Properties predicted by machine learning for real and hypothetical materials (not simulated directly)

[ML-r2SCAN+rVV10 with HSE06 band edges] NiSi₂(111)/CdP₂(100) contact (remark: this method failed a lab check): Ec − EF at the interface = 1.1 eV